* Fr2O (space group #225): ML-r2SCAN isotopically pure average lattice thermal conductivity at 300 K (r2SCAN, BTE) 1.37 W/mK
* Cd3BeS4 (space group #215): ML-r²SCAN+rVV10 isotopically pure average lattice thermal conductivity at 300 K (r2SCAN, BTE) 7.5 W/mK
* MgNb2S6 (space group #162), 300 K: ML-r2SCAN lattice thermal conductivity κl in the absence of isotopic disorder 4.1 W/mK
* BiScS3 (space group #15): ML-r2SCAN isotopically pure average lattice thermal conductivity at 300 K (r2SCAN, BTE) 1.47 W/mK
* GaSnTe (space group R-3m): ML-r²SCAN+D4 isotopically pure average lattice thermal conductivity at 300 K (r2SCAN, BTE) 6.9 W/mK
* Ba12SiSn2As12 (space group P21), at 300 K: ML-r²SCAN+rVV10 lattice thermal conductivity κl in the absence of isotopic disorder 0.78 W/mK
* ZnAl2SnP4 (space group I-4), at 300 K: ML-r2SCAN lattice thermal conductivity κl in the absence of isotopic disorder 33 W/mK
* CaTiSi2O7 (space group C2): ML-r2SCAN isotopically pure average lattice thermal conductivity at 300 K (r2SCAN, BTE) 4.2 W/mK